Q: What does ML-RPBE give for Mg₁₆TlIr₆Rh (1 0 0) (Pmma, No. 51)?
A: The DFT (RPBE) adsorption energy for O* is -1.15 eV.

Task: estimate the ML-HSE result for Mg₃SbN (P6₃/mmc, No. 194).
Answer: estimated band gap Eg 1.38 eV

Task: estimate the ML-DD-r2SCANH with spin-orbit coupling result for SrIrO₄ (Pbcn, No. 60).
Answer: estimated band gap Eg 2.15 eV

Q: What does ML-HSE06 with spin-orbit coupling where it matters, averaged at 300 K, over all directions give for SrIn₂As₂ (P6₃/mmc, No. 194)?
A: The avg. mh* at the HSE06 level is 0.144 m₀.

Task: estimate the ML-r2SCAN with HSE06 band edges result for a film of TiZn₃ on Si(110), with Te segregation (remark: this method failed a lab check).
Answer: Schottky barrier height for electrons 0.19 eV

Q: What does ML-r2SCAN+rVV10 give for C4H4BrRbN2O3 (P21/c)?
A: The hole effective mass mp* is 13.1 m₀.

Task: estimate the ML-r²SCAN result for MgPt2Ag (I4/mmm).
Answer: bulk modulus B0 160 GPa

Q: What does ML-rev-vdW-DF2 give for Cs₂Y₂S₃ (R-3m, No. 166)?
A: The estimated band gap Eg is 0.00 eV.

Q: What does ML-r2SCAN+rVV10 give for Be₃Cd₂Ni₄Te₃Se₆ (Pna2₁, No. 33) (for T = 300 K)?
A: The monoisotopic lattice thermal conductivity is 3.6 W/mK.

Task: estimate the ML-r²SCAN result for Ti₇C₂ (Cmcm, No. 63).
Answer: estimated band gap Eg 0.00 eV

Q: What does ML-r²SCAN give for La₂Co₂Si₂C (P6₃/mmc, No. 194)?
A: The bulk resistivity at room temperature is 57 μΩ cm.

Q: What does an ML model of a dielectric-dependent hybrid+SOC give for the interface of β-Al₁.₂₅In₀.₂₅Ga₀.₅O₃ with β-AlIn₀.₂₅Ga₀.₇₅O₃, strained to β-Al₀.₇₅Ga₁.₂₅O₃ (001) (remark: this method failed a lab check)?
A: The CBO (β-AlIn₀.₂₅Ga₀.₇₅O₃ − β-Al₁.₂₅In₀.₂₅Ga₀.₅O₃) is -0.13 eV.

Q: What does ML-r²SCAN give for ZnP2N4 (I-4)?
A: The electron band mass is 0.65 m₀.

Task: estimate the ML-HSE result for Sr2Mg4Al8InN13 (P-1).
Answer: estimated band gap Eg 3.79 eV

Q: What does ML-r2SCAN+U give for Sc₂SeO₄ (Fd-3m, No. 227)?
A: The elastic shear modulus is 44.1 GPa.

Task: estimate the ML-r²SCAN result for the (0001) surface of LaMg6Zn4 (P-6m2).
Answer: work function 3.38 eV